Machine-learning estimates, not calculations

ML-r²SCAN+rVV10 gives Fm-3m Ca(110) on I4/mmm TiGa3(001) a work of separation of 1.8 J/m². ML-r²SCAN+rVV10 predicts that a NbTe4(110) (P4/mcc)/AgTaF6(110) (P42/mcm) junction (remark: this method failed a lab check: work of separation) has a work of separation of 0.3 J/m². ML-r²SCAN+rVV10 predicts that an AlP(100) (F-43m)/La2O2S(01-11) (P-3m1) junction has a work of separation of 1.2 J/m². ML-r²SCAN+rVV10 predicts that a Hf2S(0001) (P63/mmc)/MoN(11-20) (P63mc) junction has a work of separation of 4.6 J/m². ML-r²SCAN+rVV10 predicts that Cu(111) on Pd2Si(11−21) (Fe2P structure) (remark: this method has passed no lab check, and failed one on pairs that react) has a work of separation of 2.8 J/m². ML-r²SCAN+rVV10 gives a NiTe2(0001) (P-3m1)/NiAs(10-11) (P63/mmc) junction a work of separation of 1.3 J/m². ML-r²SCAN+rVV10 predicts that an YPt3(100) (Pm-3m)/Ru5Si3(010) (Pbam) junction has a work of separation of 4.2 J/m². ML-r²SCAN+rVV10 predicts that Cmcm ScGe(010) on P63/mmc Co(0001) has a work of separation of 2.7 J/m². ML-r²SCAN+rVV10 predicts that a SrMg(100) (Pm-3m)/ScAl3(110) (Pm-3m) junction has a work of separation of 1.8 J/m². ML-r²SCAN+rVV10 predicts that a LaMg2(111) (Fd-3m)/Ag(100) (Fm-3m) junction has a work of separation of 2.1 J/m². ML-r²SCAN+rVV10 predicts that an YB4(001) (P4/mbm)/YNi2(100) (Fd-3m) junction has a work of separation of 4.7 J/m². ML-r²SCAN+rVV10 predicts that a Zr2Se(010) (Pnnm)/AcH2(111) (Fm-3m) junction has a work of separation of 1.6 J/m². ML-r²SCAN+rVV10 predicts that a MgH2(110) (P42/mnm)/CuAlTe2(001) (I-42d) junction has a work of separation of 0.6 J/m². ML-r²SCAN+rVV10 gives a ThTe(110) (Pm-3m)/GeSe(001) (Pnma) junction (remark: this method failed a lab check: work of separation) a work of separation of 1.2 J/m². ML-r²SCAN+rVV10 gives a HfMo2(100) (Fd-3m)/CdCN2(01-12) (R-3m) junction (remark: this method failed a lab check: work of separation) a work of separation of 2.4 J/m². ML-r²SCAN+rVV10 predicts that a V6Si5(110) (Ibam)/Pd(100) (Fm-3m) junction has a work of separation of 4.6 J/m². ML-r²SCAN+rVV10 predicts that a Cr5B3(101) (I4/mcm)/CoAsS(010) (Pca21) junction (remark: this method failed a lab check: work of separation) has a work of separation of 3.1 J/m². ML-r²SCAN+rVV10 gives a Ru(10-10) (P63/mmc)/Ta2C(0001) (P-3m1) junction a work of separation of 6.4 J/m². ML-r²SCAN+rVV10 predicts that a NbP(103) (I41md)/Ho(10-10) (P63/mmc) junction has a work of separation of 3.3 J/m². ML-r²SCAN+rVV10 predicts that an YB6(110) (Pm-3m)/Ag(110) (Fm-3m) junction has a work of separation of 2.2 J/m². ML-r²SCAN+rVV10 predicts that a ScPt3(100) (Pm-3m)/ScB2(0001) (P6/mmm) junction has a work of separation of 5.4 J/m². ML-r²SCAN+rVV10 gives a ScPt(111) (Pm-3m)/PtAl(111) (P213) junction a work of separation of 3.4 J/m². ML-r²SCAN+rVV10 predicts that a HfGeO4(112) (I41/a)/LuVO4(100) (I41/amd) junction has a work of separation of 1.7 J/m². ML-r²SCAN+rVV10 gives a TaB2(10-11) (P6/mmm)/ScNi2(110) (Fd-3m) junction a work of separation of 3.8 J/m². ML-r²SCAN+rVV10 predicts that a RuO2(110) (P42/mnm)/ZrTe(10-10) (P-6m2) junction has a work of separation of 1.2 J/m². ML-r²SCAN+rVV10 gives a Mg2Sn(110) (Fm-3m)/HgCdTe2(112) (P-4m2) [zincblende (110)] junction a work of separation of 1.2 J/m². ML-r²SCAN+rVV10 predicts that I41/amd Sn(101) on P-6m2 WC(11-20) has a work of separation of 2.6 J/m². ML-r²SCAN+rVV10 gives an YGa2(10-11) (P6/mmm)/FePt(100) (P4/mmm) junction a work of separation of 3.3 J/m². ML-r²SCAN+rVV10 predicts that an YPtSb(110) (F-43m)/CeO2(110) (Fm-3m) junction has a work of separation of 1.5 J/m². ML-r²SCAN+rVV10 predicts that a Nb3Te(110) (Pm-3n)/Ta2AlC(0001) (P63/mmc) junction has a work of separation of 4.6 J/m². ML-r²SCAN+rVV10 gives a MgF2(100) (P42/mnm)/LiTaO3(11-20) (R3c) junction a work of separation of 2.1 J/m². ML-r²SCAN+rVV10 gives a RhTe(10-10) (P63/mmc)/VB2(10-11) (P6/mmm) junction a work of separation of 1.6 J/m².